| Formula | Space group | Functional | Perceptual lightness L* |
|---|---|---|---|
| YPd9Ti2 | P4/mmm | ML-r2SCAN meta-GGA | 83.2 |
| LaHf10Zn2 | Fmmm | ML-r2SCAN meta-GGA | 80.2 |
| SrLaCu10 | Pmmm | ML-r2SCAN meta-GGA | 79.9 |
| intermetallic Ca2Cu7Al | R3m, rhombohedral | ML-r2SCAN meta-GGA | 85.8 |
| intermetallic TiCo4 | P4/mnc, tetragonal | ML-r2SCAN meta-GGA | 80.2 |
| Ag3Sb2SnAs6 | C2/m, monoclinic | ML-r2SCAN meta-GGA | 80.2 |
| intermetallic Ga2CoNi2Pt3 | Pma2, orthorhombic | ML-r2SCAN meta-GGA | 82.0 |
| TiS2Pt | P42/mmc, tetragonal | ML-r2SCAN meta-GGA | 71.4 |
| RuAg2Zn9 | R-3m | ML-r2SCAN meta-GGA | 80.1 |
| intermetallic MoMn2Fe | P4/mmm, tetragonal | ML-r2SCAN meta-GGA | 81.1 |
| intermetallic Co5IrPt6 | R-3, rhombohedral | ML-r2SCAN meta-GGA | 85.7 |
| intermetallic Ag2Au4Ga | I4/mmm, tetragonal | ML-r2SCAN meta-GGA | 89.6 |
| Ti3V9P4Pt4 | Imma, orthorhombic | ML-r2SCAN meta-GGA | 80.0 |
| intermetallic CrPd6Au5 | Immm, orthorhombic | ML-r2SCAN meta-GGA | 82.1 |
| intermetallic Sc4Pd3Ga | R-3m, rhombohedral | ML-r2SCAN meta-GGA | 67.8 |
| intermetallic ScHf4Fe5 | P4/mmm, tetragonal | ML-r2SCAN meta-GGA | 76.4 |
| PtGa4In9Zn2Sc16 | Pmm2, orthorhombic | ML-r2SCAN meta-GGA | 77.5 |
| Ba2Ge6In | Pm, monoclinic | ML-r2SCAN meta-GGA | 76.4 |
| intermetallic SrScIn5 | Cmmm, orthorhombic | ML-r2SCAN meta-GGA | 85.7 |
| intermetallic MgLuAu4 | P6/mmm, hexagonal | ML-r2SCAN meta-GGA | 84.3 |
| Nb2Mn3Al4 | P21/c | ML-r2SCAN meta-GGA | 77.9 |
| Ca3AlBi6F34 | Pm | ML-r2SCAN meta-GGA | 33.3 |
| intermetallic CaHfY | P4mm, tetragonal | ML-r2SCAN meta-GGA | 80.0 |
| magnesium iridium germanide (MgIrGe2) | C2/m, monoclinic | ML-r2SCAN meta-GGA | 74.4 |